Predictions of a model fitted to DFT for possibly hypothetical materials.

interface of GaAs with In0.3125Ga0.6875As0.4375P0.5625 on a (001) GaAs substrate | ML-HSE06 + spin-orbit coupling (remark: this method failed a lab check) | conduction band offset (In0.3125Ga0.6875As0.4375P0.5625 relative to GaAs) 0.03 eV